Machine-learning estimates, not calculations

We ran ML-HSE06 on Mg replacing a Hf atom paired with interstitial Ni in baddeleyite-type HfO2 (remark: shallow levels aren't counted) and found that its location of ε(-1/-2) above the valence band edge is 3.9 eV.
When the first-neighbour pair formed by Mo substituting for Ga and one H atom in an interstitial position in β-Ga2O3 is calculated with surrogate HSE06 (remark: shallow levels aren't counted), the ε(+2/+1) above the valence band maximum is 2.72 eV.
We ran ML-estimated HSE06 on a complex of one Cl atom in an interstitial position and the Be_Al substitutional defect at nearest-neighbour separation in θ-Al2O3 (remark: shallow levels aren't counted) and found that its ε(0/-1) − E_V is 3.27 eV.